Estimated by a model fitted to DFT

| Formula | Space group | Case | Method | Remark | Result |
|---|---|---|---|---|---|
| diamond cubic Si | Fd-3m | extra Mn atom between lattice sites and Mn at an interstitial site side by side | ML-HSE06 | - | binding energy of the +2 complex 0.77 eV |
| wurtzite ZnO | - | F on O's site next to interstitial Be | ML-HSE06 | - | complex binding energy for total charge +1 -0.48 eV |
| wurtzite AlN | - | one Te atom in place of a host N atom directly beside a single H interstitial | estimated HSE06 | - | binding energy (positive if they attract) (Te_N(+1) + H_i(-1) → Te_N–H_i(0)) 1.07 eV |
| hafnon, HfSiO4 | - | Ta_Si-Cu_i complex | ML-estimated HSE06 | - | energy gain upon Ta_Si(0) + Cu_i(-1) → Ta_Si–Cu_i(-1) 1.51 eV |
| monoclinic HfO2 | P21/c | substitutional Te on the O site directly beside a single Cu interstitial | ML-predicted HSE06 | shallow levels aren't counted | +6/+4 level, VBM-referenced 0.88 eV |
| alpha-Al2O3 | - | substitutional Be on the Al sublattice paired with an O atom at an interstitial site | ML-HSE06 | shallow levels aren't counted | location of ε(0/-1) above the valence band edge 2.12 eV |
| 2H-MoS2 | P63/mmc | extra S atom between lattice sites paired with interstitial Mn at nearest-neighbour distance | ML-predicted HSE06 | - | complex binding energy with E_F at the conduction band's bottom 1.57 eV |
| 4H-SiC | - | B on Si's site next to Ge on C's site | surrogate HSE06 | - | E_B (neutral) 1.86 eV |
| cubic BN | - | Ge_B–V_B complex [-2] | surrogate HSE06 | - | activation energy for migration 3.78 eV |
| monoclinic Ga2O3 | - | first-neighbour pair formed by interstitial O and Be occupying one Ga site | ML-HSE06 | - | binding energy of the pair in charge state 0 1.32 eV |
| wurtzite gallium nitride | - | lithium atom occupying a gallium lattice site next to an interstitial vanadium atom | estimated HSE06 | shallow levels aren't counted | transition level above valence band (0/-1) 3.07 eV |
| alpha-quartz SiO2 | P3221 | substitutional Sc on the Si site and Ge substituting for Si side by side | ML-estimated HSE06 | - | pair binding energy (Ge_Si(0) + Sc_Si(-1) → Ge_Si–Sc_Si(-1)) -0.02 eV |
| TiO2 | I41/amd | vacancy-mediated Ni diffusion, anatase, on Ti's site, paired with a vacancy of Ti, charge +2 | ML-predicted r2SCAN | - | long-range migration barrier 2.48 eV |
| β-Si3N4 | - | substitutional Be on the Si site with Sn substituting for Si as its nearest neighbour | surrogate HSE06 | - | energy released by the reaction Be_Si(-1) + Sn_Si(0) → Be_Si–Sn_Si(-1) 0.21 eV |
| CaF2 | Fm-3m | Ta in interstitial configuration in charge state +2, fluorite-type | ML-predicted r2SCAN | - | long-range migration barrier 2.2 eV |
| bulk 2H-WS2 | - | tungsten on the sulfur site next to an iron interstitial | ML-HSE06 | - | neutral-state association energy 1.03 eV |
| LiTaO3 | R3c | Mn on interstitial sites [+1], rhombohedral | estimated HSE06 | - | migration barrier 1.64 eV |
| GaP | - | Te in interstitial configuration in charge state +2, zinc-blende | ML-r2SCAN | - | activation energy for migration 1.4 eV |
| α-quartz GeO2 | P3121 | Ni interstitial and Li occupying one Ge site on neighbouring sites | ML-estimated HSE06 | - | neutral binding energy 4.98 eV |
| InP | - | -1 state of interstitially diffusing Ga, zinc-blende | estimated r2SCAN | - | migration barrier 1.03 eV |
| hexagonal La2O3 | - | single Hf atom replacing La and substitutional P on the La site side by side | ML-estimated HSE06 | - | fixed-charge binding energy for Hf_La(0) + P_La(-3) → Hf_La–P_La(-3) 0.81 eV |
| ZrO2 | P21/c | I on interstitial sites with charge -1, monoclinic | estimated HSE06 | - | rate-limiting migration barrier 1.7 eV |
| zinc-blende GaSb | - | complex of interstitial Cr and F substituting for Sb at nearest-neighbour separation | ML-predicted HSE06 | shallow levels aren't counted | ε(+1/0) referenced to the valence band edge 0.16 eV |
| bixbyite Y2O3 | - | Mn at an interstitial site and Nb substituting for Y on neighbouring sites | estimated HSE06 | - | binding energy of the pair in charge state +3 0.01 eV |
| bixbyite In2O3 | Ia-3 | nearest-neighbour pair of one Be atom in an interstitial position and substitutional Ca on the In site | ML-predicted HSE06 | - | binding energy in the neutral charge state 3.24 eV |
| cubic diamond (C) | - | La_C substitution next to interstitial C | surrogate HSE06 | - | stabilization energy of the pair in La_C(+2) + C_i(+1) → La_C–C_i(+3) 4.27 eV |
| zinc-blende ZnS | F-43m | Y_Zn-Zn_S complex | ML-HSE06 | shallow levels aren't counted | E_C − ε(+1/0) 1.1 eV |
| zinc-blende ZnTe | - | substitutional As on the Te sublattice diffusing with a Te vacancy in charge state -1 | ML-estimated r2SCAN | - | migration barrier 2 eV |